Estimated by a model fitted to DFT

surrogate r²SCAN+rVV10 gives ZnSnAs₂(110) covered by BaZrO₃(110) a work per unit area to separate the interface into two free surfaces of 1.1 J/m^2.